Estimates, from a fitted model

Take the ML-estimated high-frequency dielectric constant of CdAl4O7 to be 2.85.